Surrogate-model predictions

{"compound": "MoSi₂ (001) on an AlGaN₂ (010) [wurtzite (10-10)] substrate", "method": "surrogate r²SCAN+rVV10", "remark": "this method failed a lab check: work of separation", "ideal work of separation [J m-2]": 2.95}
{"compound": "P63/mmc Pt2Si3(10-10) on Fm-3m LiF(100)", "method": "surrogate r²SCAN+rVV10", "remark": "this method failed a lab check: work of separation", "ideal work of separation [J m-2]": 0.36}
{"compound": "Bi (0001) on a Pm (0001) substrate", "method": "surrogate r²SCAN+rVV10", "ideal work of separation [J m-2]": 1.76}
{"compound": "Al (001)–LiGaO₂ (100) interface", "method": "surrogate r²SCAN+rVV10", "remark": "this method failed a lab check: a work of adhesion's change between two substrates", "ideal work of separation [J m-2]": 2.02}
{"compound": "Zr₂Si (101) on a Ta (100) substrate", "method": "surrogate r²SCAN+rVV10", "ideal work of separation [J m-2]": 4.01}
{"compound": "In(101) on TiAl-ended Ti3AlC(111) (antiperovskite structure)", "method": "surrogate r²SCAN+rVV10", "remark": "this method has passed no lab check, and failed one on pairs that react", "ideal work of separation [J m-2]": 2.5}
{"compound": "VIr₃ (100) on a K₃OI (100) substrate", "method": "surrogate r²SCAN+rVV10", "remark": "this method failed a lab check: work of separation", "ideal work of separation [J m-2]": 2.35}
{"compound": "FeB (210) on a CoGa (110) substrate", "method": "surrogate r²SCAN+rVV10", "ideal work of separation [J m-2]": 3.3}
{"compound": "NbB (001) on a TeO₂ (101) substrate", "method": "surrogate r²SCAN+rVV10", "remark": "this method failed a lab check: work of separation", "ideal work of separation [J m-2]": 2.53}
{"compound": "Te₂SO₇ (110) on an AlTaO₄ (001) substrate", "method": "surrogate r²SCAN+rVV10", "ideal work of separation [J m-2]": 0.72}
{"compound": "Ta (110)–Si₂N₂O (110) interface", "method": "surrogate r²SCAN+rVV10", "remark": "this method failed its lab check", "ideal work of separation [J m-2]": 2.64}
{"compound": "Pm-3m Ba3SnO(110) on P-6m2 WC(11-20)", "method": "surrogate r²SCAN+rVV10", "ideal work of separation [J m-2]": 1.3}
{"compound": "A15 W (110) on a LaPb₃ (100) substrate", "method": "surrogate r²SCAN+rVV10", "ideal work of separation [J m-2]": 2.79}
{"compound": "ZrGe (001) on an AgCuS (001) substrate", "method": "surrogate r²SCAN+rVV10", "remark": "this method failed a lab check: work of separation", "ideal work of separation [J m-2]": 1.98}
{"compound": "TiH₂ (112) on an AlSb (110) substrate", "method": "surrogate r²SCAN+rVV10", "remark": "this method failed a lab check: work of separation", "ideal work of separation [J m-2]": 1.27}
{"compound": "Cu (111) on a MgB₄ (101) substrate", "method": "surrogate r²SCAN+rVV10", "remark": "this method failed a lab check: work of separation", "ideal work of separation [J m-2]": 2.41}